Cd5Ga6O14 in Cmc2_1 by ML-HSE06 => high-frequency relative permittivity 3.60
β-Mg3Sb2 by ML-r2SCAN => optical dielectric constant calculated with r2SCAN 8.4
CsK2NpO5 in Immm by ML-r2SCAN => optical dielectric constant calculated with r2SCAN 3.42
O6TeY2 in P2_12_12_1 by ML-HSE06 => high-frequency relative permittivity 3.52
Cl8GeRb5SeTl in C2/m by ML-HSE06 => high-frequency relative permittivity 2.91
HgSr4Te5 in I-4 by ML-HSEsol => high-frequency relative permittivity 5.71
CaMgO5Pr2 in Pna2_1 by ML-r2SCAN => optical dielectric constant calculated with r2SCAN 4.18
MgMoO4·H2O in P-1 by ML-r2SCAN => optical dielectric constant calculated with r2SCAN 2.82